Machine-learning estimates, not calculations

Fm-3m Al(100) on P-3m1 Sm2O2S(01-11) | surrogate r2SCAN+rVV10 (remark: this method failed a lab check: work of separation) | work of separation: 1 J m⁻²
CuZn(110) on a Ni2Si(101) substrate | surrogate r2SCAN+rVV10 (remark: this method has passed no lab check, and failed one on pairs that react) | work of separation: 3.1 J m⁻²
PdCu3(111) [Pm-3m] on an YNiSb(100) [F-43m] substrate | surrogate r2SCAN+rVV10 (remark: this method failed a lab check: work of separation) | work of separation: 2.39 J m⁻²
P63/mmc NbSe2(0001) on P-4m2 CdZnTe2(112) [zincblende (110)] | surrogate r2SCAN+rVV10 (remark: this method failed a lab check: work of separation) | work of separation: 0.26 J m⁻²
P63/mmc Hf(10-10) on C2/c LiTa3O8(110) | surrogate r2SCAN+rVV10 (remark: this method failed a lab check: work of separation) | work of separation: 2.73 J m⁻²
Zr2Si(101) [I4/mcm] on a PdSi(101) [Pnma] substrate | surrogate r2SCAN+rVV10 | work of separation: 3.29 J m⁻²
Nb6C5(021) [C2/m] on a MnSb(10-11) [P63/mmc] substrate | surrogate r2SCAN+rVV10 | work of separation: 2.58 J m⁻²
SrO2(001) [I4/mmm] on a C(111) [Fd-3m] substrate | surrogate r2SCAN+rVV10 | work of separation: 0.71 J m⁻²